Values estimated by a neural network for real and hypothetical materials (not first-principles results).

[ML-r2SCAN+rVV10 with HSE06 band edges] tetragonal Ti3Ge(110) on cubic CdS(110) (remark: this method failed a lab check): electron barrier = 0.00 eV
[ML-r2SCAN+rVV10 with HSE06 band edges] cubic ZrN(100) on loellingite FeAs2(101) (remark: this method failed a lab check): electron barrier = 0.89 eV
[ML-r2SCAN+rVV10 with HSE06 band edges] Fm-3m Pt(111) on Fm-3m MgSe(100) (remark: this method failed a lab check): electron barrier = 0.78 eV
[ML-r2SCAN+rVV10 with HSE06 band edges] Fm-3m Pb(110) on R-3m TlSbTe2(0001) (remark: this method failed a lab check): electron barrier = -0.08 eV
[ML-r2SCAN+rVV10 with HSE06 band edges] Pnma Ni2Si(001) on Fm-3m LiCl(100), fit 2 (remark: this method failed a lab check): electron barrier = 3.81 eV
[ML-r2SCAN+rVV10 with HSE06 band edges] P4/mbm Hf3Si2(110) on Pca21 ZrO2(110) (remark: this method failed a lab check): electron barrier = 1.05 eV
[ML-r2SCAN+rVV10 with HSE06 band edges] I4/mcm Zr2Ni(110) on F-43m BN(110) (remark: this method failed a lab check): electron barrier = 2.98 eV
[ML-r2SCAN+rVV10 with HSE06 band edges] cubic Ta3Al2C(100) on tetragonal AgTcO4(001) (remark: this method failed a lab check): electron barrier = 0.16 eV
[ML-r2SCAN+rVV10 with HSE06 band edges] cubic Ca(110) on double perovskite Ca3WO6(10-1) (remark: this method failed a lab check): electron barrier = 0.22 eV
[ML-r2SCAN+rVV10 with HSE06 band edges] tetragonal Sn(110) on cubic GaSb(110) (remark: this method failed a lab check): electron barrier = 0.59 eV
[ML-r2SCAN+rVV10 with HSE06 band edges] cubic ScAl3(110) on orthorhombic Si2N2O(110) (remark: this method failed a lab check): electron barrier = 3.29 eV
[ML-r2SCAN+rVV10 with HSE06 band edges] Fm-3m Ir(100) on R-3m LaCuO2(01-12) (remark: this method failed a lab check): electron barrier = 2.07 eV
[ML-r2SCAN+rVV10 with HSE06 band edges] hexagonal AlB2(10-11) on rhombohedral KTbS2(10-14) (remark: this method failed a lab check; 4f levels left out): electron barrier = 0.86 eV
[ML-r2SCAN+rVV10 with HSE06 band edges] I4/mmm MoSi2(001) on P21/c Ba2TiO4(010) (remark: this method failed a lab check): electron barrier = 2.90 eV
[ML-r2SCAN+rVV10 with HSE06 band edges] orthorhombic Y3Ge4(001) on orthorhombic MgGeN2(010), lattice match 2 (remark: this method failed a lab check): electron barrier = 1.67 eV
[ML-r2SCAN+rVV10 with HSE06 band edges] cubic ScSb(100) on cubic GaN(110) (remark: this method failed a lab check): electron barrier = 0.70 eV
[ML-r2SCAN+rVV10 with HSE06 band edges] cubic SrMg(111) on c-BN(110) (remark: this method failed a lab check): electron barrier = 2.14 eV
[ML-r2SCAN+rVV10 with HSE06 band edges] P4/mmm MnGa(001) on P-6m2 InSe(0001) (remark: this method failed a lab check): electron barrier = 0.43 eV
[ML-r2SCAN+rVV10 with HSE06 band edges] P6/mmm CoSn(10-10) on Fm-3m K2Te(110) (remark: this method failed a lab check): electron barrier = 0.86 eV
[ML-r2SCAN+rVV10 with HSE06 band edges] β-Ta2N(11-2-1) on tetragonal CdSnAs2(110) (remark: this method failed a lab check): electron barrier = -0.34 eV
[ML-r2SCAN+rVV10 with HSE06 band edges] I4/mmm WSi2(110) on Fm-3m K2Se(110) (remark: this method failed a lab check): electron barrier = 0.56 eV
[ML-r2SCAN+rVV10 with HSE06 band edges] Pmmn RuB2(110) on P42/mnm GeO2(100) (remark: this method failed a lab check): electron barrier = 0.12 eV
[ML-r2SCAN+rVV10 with HSE06 band edges] C2/m Ni3Sn4(001) on P21/m ZrSe3(001) (remark: this method failed a lab check): electron barrier = 0.24 eV
[ML-r2SCAN+rVV10 with HSE06 band edges] Pnma Pt3Ge2(001) on F-43m AlP(110) (remark: this method failed a lab check): electron barrier = 0.94 eV
[ML-r2SCAN+rVV10 with HSE06 band edges] cubic Ir(111) on perovskite KMgH3(110) (remark: this method failed a lab check): electron barrier = 0.77 eV
[ML-r2SCAN+rVV10 with HSE06 band edges] Fm-3m Cu(111) on P-4m2 InGaP2(100) [zincblende (110)] (remark: this method failed a lab check): electron barrier = 0.78 eV
[ML-r2SCAN+rVV10 with HSE06 band edges] P6/mmm AlB2(10-11) on Pnma NdScO3(100) (remark: this method failed a lab check; 4f levels left out): electron barrier = 2.01 eV
[ML-r2SCAN+rVV10 with HSE06 band edges] P4/nmm HfSiS(001) on Pnma Ca2GeO4(100) (remark: this method failed a lab check): electron barrier = 3.76 eV
[ML-r2SCAN+rVV10 with HSE06 band edges] cubic CoSi2(111) on rhombohedral SbI3(01-12) (remark: this method failed a lab check): electron barrier = 1.01 eV
[ML-r2SCAN+rVV10 with HSE06 band edges] orthorhombic V3B4(112) on zircon-type HfSiO4(100) (remark: this method failed a lab check): electron barrier = 2.61 eV
[ML-r2SCAN+rVV10 with HSE06 band edges] Fm-3m Pt(111) on P4mm BaTiO3(100) (remark: this method failed a lab check): electron barrier = 0.60 eV
[ML-r2SCAN+rVV10 with HSE06 band edges] tetragonal FeNi(100) on monoclinic Y2SiO5(10-1) (remark: this method failed a lab check): electron barrier = 2.08 eV